N1 Ni1 Te1(1 0 0) in No. 14 | ML-r2SCAN | work function 4.53 eV